Estimates for ideal, clean interfaces

compound & theory & remark & result \\
\hline
LaZn(100) deposited on TiRu(110) & ML-r²SCAN+rVV10 & - & interface separation energy 3.2 J/m^2 \\
Mg₂PN₃(100) deposited on CdSnAs₂(110) & ML-r²SCAN+rVV10 & - & interface separation energy 0.6 J/m^2 \\
Mo₃Al₂C(110) deposited on RuIn₃(101) & ML-r²SCAN+rVV10 & this method failed a lab check: work of separation & interface separation energy 3.2 J/m^2 \\
Im-3m K(111) on Fm-3m PbS(111) & ML-r²SCAN+rVV10 & this method failed a lab check: work of separation & interface separation energy 1 J/m^2 \\
AuZn(100) deposited on AlGaN₂(010) [wurtzite (10-10)] & ML-r²SCAN+rVV10 & this method failed a lab check: work of separation & interface separation energy 2.4 J/m^2 \\
CoGe₂(110) deposited on Ru₅Si₃(110) & ML-r²SCAN+rVV10 & - & interface separation energy 3.8 J/m^2 \\
R-3m Sb2Te3(0001) on P4/nmm Ba2OTe(001) & ML-r²SCAN+rVV10 & - & interface separation energy 0.4 J/m^2 \\
TaSi₂(0001) deposited on PdSb₂(111) & ML-r²SCAN+rVV10 & - & interface separation energy 3 J/m^2 \\
YbIn(110) deposited on TaO₂(100) & ML-r²SCAN+rVV10 & - & interface separation energy 1.3 J/m^2 \\
W(110)–wolframite-type InTaO₄(1̄11) interface & ML-r²SCAN+rVV10 & this method failed a lab check: a work of adhesion's change between two substrates & work of interfacial separation per unit area 2.1 J/m^2 \\
ZrTe₃(101̄) deposited on Ru(101̄0) & ML-r²SCAN+rVV10 & - & interface separation energy 2.5 J/m^2 \\
CuInS₂(110) deposited on KLuS₂(101̄4) & ML-r²SCAN+rVV10 & - & interface separation energy 0.6 J/m^2 \\
Th(100) deposited on ZrGeO₄(001) & ML-r²SCAN+rVV10 & this method failed a lab check: work of separation & interface separation energy 3.2 J/m^2 \\
YPd₃(111) deposited on Ti₃AlC(100) & ML-r²SCAN+rVV10 & - & interface separation energy 3.1 J/m^2 \\
I4/mmm In(110) on Cmcm NbB(010) & ML-r²SCAN+rVV10 & - & interface separation energy 3.5 J/m^2 \\
Ta(110) on BaF2(110) (fluorite structure) & ML-r²SCAN+rVV10 & this method failed a lab check: a work of adhesion's change between two substrates & work of interfacial separation per unit area 0.7 J/m^2 \\
Al₃Sc(111)–La-terminated X1 oxyorthosilicate-type La₂SiO₅(010) interface & ML-r²SCAN+rVV10 & this method failed a lab check: a work of adhesion's change between two substrates & work of interfacial separation per unit area 1.4 J/m^2 \\
I4/mcm Ir3Si(101) on P-3m1 SrMg2As2(10-11) & ML-r²SCAN+rVV10 & this method failed a lab check: work of separation & interface separation energy 1.7 J/m^2 \\
bcc W(100) deposited on Y₆WO₁₂(011̄2) & ML-r²SCAN+rVV10 & this method failed a lab check: work of separation & interface separation energy 2.3 J/m^2 \\
Ti₃InN(110) deposited on TbZn(110) & ML-r²SCAN+rVV10 & - & interface separation energy 3.1 J/m^2 \\
Pm-3m KMgH3(100) on Pnma SrSnO3(010) & ML-r²SCAN+rVV10 & - & interface separation energy 1.2 J/m^2 \\
Tc(101̄0) deposited on Cu₃Sn(021) & ML-r²SCAN+rVV10 & - & interface separation energy 4 J/m^2 \\
HfH₂(101) deposited on TmAu(100) & ML-r²SCAN+rVV10 & - & interface separation energy 2.2 J/m^2 \\
Ni₃Se₂(101̄1) deposited on CuFeO₂(011̄2) & ML-r²SCAN+rVV10 & this method failed a lab check: work of separation & interface separation energy 0.8 J/m^2 \\